Machine-learning estimates, not calculations

surrogate r2SCAN+rVV10 run on La(001) in contact with Sr-terminated SrHfO3(101) (orthorhombic perovskite type) (remark: this method failed a lab check: a work of adhesion's change between two substrates) finished: ideal work of separation = 1.1 J m⁻²
surrogate r2SCAN+rVV10 run on tetragonal CuAl2(110) grown on tetragonal TaO2(100) finished: ideal work of separation = 1.7 J m⁻²
surrogate r2SCAN+rVV10 run on AlB2-type YSi2(11-20) grown on L10 MnPt(110) finished: ideal work of separation = 3.2 J m⁻²
surrogate r2SCAN+rVV10 run on orthorhombic Nb3B4(001) grown on tetragonal V5Si3(110) finished: ideal work of separation = 5.3 J m⁻²
surrogate r2SCAN+rVV10 run on Pd(111) in contact with C-terminated Ti3AlC(001) (antiperovskite type) (remark: this method has passed no lab check, and failed one on pairs that react) finished: ideal work of separation = 4 J m⁻²
surrogate r2SCAN+rVV10 run on W(110) on Ta3N5(110) (pseudobrookite structure) (remark: this method failed its lab check) finished: ideal work of separation = 2.8 J m⁻²
surrogate r2SCAN+rVV10 run on I4/mcm CuAl2(211) on F-43m HfPdSn(110) (remark: this method failed a lab check: work of separation) finished: ideal work of separation = 2.7 J m⁻²
surrogate r2SCAN+rVV10 run on fcc Pt(111) grown on tetragonal FePt(100) finished: ideal work of separation = 4.5 J m⁻²